# Neural-network predictions for materials that may not exist

[ML-DFT (r2SCAN)] KNaMg2P2 [P4mm]: bulk modulus B_0 = 34 GPa
[ML-r²SCAN+rVV10] Lu8Ge12B2Ru15 [P312]: bulk modulus B_0 = 173 GPa
[ML-DFT (r2SCAN)] VCu₂CsSe₄ [Ama2], Cs–V exchange defect, charge: 0: formation energy of a pair of neighbouring anti-site defects = 4.5 eV
[ML-DFT (r2SCAN)] tantalum containing dissolved arsenic at 400 kelvin: ΔG_seg at grain boundaries = -1.4 eV
[ML-hybrid DFT (HSE06)] Ga₃Al₂Rb₅S₁₀ [P1̄]: electronic part of the relative permittivity (ε_el) = 3.6
[ML-DFT (r2SCAN)] interface between MoN and Si(001): interfacial energy = -2.9 J m-2
[ML-r²SCAN+rVV10] Ti(0001) on WO₃(1̄01) (monoclinic tungsten trioxide structure) (remark: this method failed a lab check): work of separation = 3.9 J m-2
[ML-r²SCAN+rVV10 with HSE06 band edges] Ni(111) on NaTaO3(001) (orthorhombic perovskite structure): Schottky barrier Φ_n = 0.4 eV
[ML-hybrid DFT (HSE06)] IrRuO₃ [Pm]: predicted E_gap = 0.0 eV
[ML-HSE06+SOC] AlP/GaAs₀.₃₇₅P₀.₆₂₅ interface, coherently strained to (001)-oriented AlP₀.₈₁₂₅Sb₀.₁₈₇₅ (remark: this method failed a lab check): valence band offset E_v(AlP) − E_v(GaAs₀.₃₇₅P₀.₆₂₅) = -0.8 eV
[ML-r²SCAN+rVV10] cubic HfN(100)/trirutile MgSb₂O₆(101) (remark: this method failed a lab check): work of separation = 3.8 J m-2
[ML-DFT (r2SCAN)] AlGaSi₂Se₂ [P3̄m1]: formation energy = -0.5 eV atom⁻¹